ML estimates for real and hypothetical materials (not calculations)

Formula & Symmetry & Method & Electronic permittivity \\
\hline
rhombohedral In$_{7}$VNb$_{7}$SiO$_{32}$ & R32 & ML-HSE06 & 4.55 \\